Machine-learning estimates for materials that may not exist.

Formula & Symmetry & Functional & Remark & Result \\
\hline
Cd3HgS12Sc6Te & #7 & ML-r²SCAN+rVV10 & - & average electron effective mass 0.86 mₑ \\
GaSb/Al0.25Ga0.75Sb on InP(001) & - & ML-HSE06 + spin-orbit coupling & this method failed a lab check & valence-band edge of GaSb above that of Al0.25Ga0.75Sb 0.12 eV \\
K5YBi4Se10 & I41/a & ML-HSE06 & - & estimated VBM–CBM gap 2.05 eV \\
Hf2Ni9Sn & P4/mmm & ML-r²SCAN & - & estimated VBM–CBM gap 0.00 eV \\